Machine-learning estimates, not calculations

Task: estimate the estimated r²SCAN result for Cr_i diffusion in ZrO2 (zirconium oxide) (P4_2/nmc) (tetragonal, charge state +3).
Answer: migration barrier 2.23 eV

Q: What does estimated HSE06 give for an iodine–phosphorus defect pair (I_O–P_O) in MgO (magnesium oxide) (Fm-3m) (remark: shallow levels aren't counted)?
A: The (4+/2+) CTL below the CBM is 5.65 eV.

Q: What does ML-predicted HSE06 give for Ag on Zn's site next to interstitial C in wurtzite ZnO (P63mc) (remark: shallow levels aren't counted)?
A: The acceptor ionization energy (0/-) is 2.43 eV.

Task: estimate the surrogate HSE06 result for Be on In's site next to interstitial Fe in zinc-blende InP (F-43m).
Answer: association energy (Be_In′ + Fe_i^•• → (Be_In-Fe_i)^•, isolated defects minus complex) 1.11 eV

Task: estimate the ML-estimated HSE06 result for aluminum-vacancy-assisted migration of aluminum-site rhenium in Al2O3 (aluminum oxide) (R-3c) (corundum, charge state +1).
Answer: migration barrier 3.12 eV

Task: estimate the ML-HSE06 result for a magnesium–potassium defect pair (Mg_Hf–K_i) in HfZrO4 (hafnium zirconium oxide) (Pc) (alloy with ordered site occupancy).
Answer: association energy (neutral pair from neutral constituents, isolated defects minus complex) 5.08 eV

Task: estimate the ML-predicted HSE06 result for a phosphorus–sodium defect pair (P_O–Na_i) in quartz (SiO2) (P3_221) (remark: shallow levels aren't counted).
Answer: (3+/2+) CTL above the VBM 0.57 eV

Task: estimate the surrogate r²SCAN result for indium-vacancy-assisted migration of indium-site carbon in In2O3 (indium oxide) (Ia-3) (bixbyite, charge state -2).
Answer: migration barrier 2.5 eV